## Rb3LiO2 (Ibam)
ML-r2SCAN results
highest longitudinal phonon frequency at gamma: 503 cm-1

## MgPdSe (P2_13)
ML-r2SCAN results
largest harvesting figure: 0.44 GPa

## AsTeO4Br (P2_1)
ML-r2SCAN+rVV10 results
predicted least direct gap: 3.30 eV

## Ga3Pt12Mo (P4/mmm)
ML-r2SCAN results
interband ε2 (1.25 eV): 41.6

## AgTa2Ca (Pnma)
ML-r2SCAN results
resistivity times mean free path along best axis: 14.8 ×10⁻¹⁶ Ω m²

## Re2MgBa4O12 (C2/m)
ML-r2SCAN shifted to the HSE06 gap results
birefringence at 589 nm: 0.034

## CaTeO2 (P6_3/mmc)
ML-r2SCAN results
highest plasma frequency: 6.14 eV

## AgK2F6 (I4/mmm)
ML-r2SCAN shifted to the HSE06 gap results
onset of direct absorption at 10 per μm: 2.72 eV

## Rh3Pt2NiSc20Mg6 (P4_2/nnm)
ML-r2SCAN results
width of hyperbolic range: 0.000 eV

## hexagonal Re(10-11) on a tetragonal HfO2(101) substrate
ML-r2SCAN+rVV10 results
interface dipole: 0.72 eV

## YBiAl2B4O12 (R-3)
ML-HSE06 results
predicted band gap with spin-orbit coupling: 4.87 eV

## RuAl(110) on WO2(100) (tugarinovite structure)
ML-r2SCAN+rVV10 results
remark: this method failed a lab check
work of adhesion (at most twice the metal's surface energy): 2.15 J/m²

## RuNiF5 (C2/c)
ML-r2SCAN+U results
highest phonon frequency: 661 cm-1

## Nb2Ti3Ge3 (P6_3/mcm)
ML-r2SCAN results
interband ε2 (1.5 eV): 28.3

## Sn2Al3CoY3 (P-62m)
ML-r2SCAN results
elastic constant (C11): 135 GPa

## AuCu5Se8 (Cm)
ML-r2SCAN results
spin polarisation of current: 13 %